crystal, symmetry, system, method, remark, result
LiNaSnTe2, Pnma, hydrogen in an interstitial position, "an ML model of the study of a defect (r²SCAN+rVV10, against HSE06's band edges)", further charges may be stable, "defect's formation energy in mid-gap, under the growth that favours it 1.58 eV"
IrSbTe, P213, "phosphorus replacing tellurium, at the chemical potential limit most favorable to the defect", ML-r²SCAN with HSE06 band edges, further charges may be stable, formation energy with Fermi level in mid gap 0.88 eV
MgAlAsO4, P1, N on O's site, "an ML model of the study of a defect (r²SCAN, against HSE06's band edges)", further charges may be stable, "defect's formation energy in mid-gap, under the growth that favours it 2.95 eV"
Sc2Se4Zn, Pnma, "oxygen replacing zinc, at the chemical potential limit most favorable to the defect", ML-r²SCAN with HSE06 band edges, further charges may be stable, formation energy with Fermi level in mid gap 1.86 eV
Mg8Zn5Hg3S16, Pmn21, "F on S's site, in the growth that favours it most", ML-r²SCAN+rVV10 with HSE06 band edges, further charges may be stable, formation energy with Fermi level in mid gap 1.21 eV
Sc7BN8, Cm, interstitial P, "an ML model of the study of a defect (r²SCAN, against HSE06's band edges)", further charges may be stable, "defect's formation energy in mid-gap, under the growth that favours it 2.78 eV"
Al4BaSe7, C2/c, "phosphorus replacing selenium, at the chemical potential limit most favorable to the defect", ML-r²SCAN with HSE06 band edges, further charges may be stable, formation energy with Fermi level in mid gap 0.76 eV
Be2Sn2AsP3, C2, "Be on Sn's site, in the growth that favours it most", ML-r²SCAN with HSE06 band edges, further charges may be stable, formation energy with Fermi level in mid gap 0.84 eV
Bi2SSe2, R-3m, "native selenium interstitial, at the chemical potential limit most favorable to the defect", ML-r²SCAN+rVV10 with HSE06 band edges, further charges may be stable, formation energy with Fermi level in mid gap 1.42 eV
O5V2, Pmmn, "platinum replacing vanadium, at the chemical potential limit most favorable to the defect", ML-r²SCAN+rVV10 with HSE06 band edges, further charges may be stable, formation energy with Fermi level in mid gap 2.35 eV
B4WY, Pbam, "hydrogen in an interstitial position, at the chemical potential limit most favorable to the defect", ML-r²SCAN with HSE06 band edges, further charges may be stable, formation energy with Fermi level in mid gap 1.51 eV
CdO6TeZr, P312, "missing zirconium atom, at the chemical potential limit most favorable to the defect", ML-r²SCAN with HSE06 band edges, further charges may be stable, formation energy with Fermi level in mid gap 6.11 eV
AgBiFr2, Cmcm, "selenium replacing francium, at the chemical potential limit most favorable to the defect", ML-r²SCAN+rVV10 with HSE06 band edges, further charges may be stable, formation energy with Fermi level in mid gap 1.73 eV
GeO8Sn3, Immm, hydrogen in an interstitial position, "an ML model of the study of a defect (r²SCAN, against HSE06's band edges)", further charges may be stable, "defect's formation energy in mid-gap, under the growth that favours it -0.49 eV"
Bi2O21S6, P-1, "magnesium replacing bismuth, at the chemical potential limit most favorable to the defect", ML-r²SCAN+rVV10 with HSE06 band edges, further charges may be stable, formation energy with Fermi level in mid gap 0.31 eV
SiSeS, P21/c, Fe on Si's site, "an ML model of the study of a defect (r²SCAN+rVV10, against HSE06's band edges)", further charges may be stable, "defect's formation energy in mid-gap, under the growth that favours it 0.82 eV"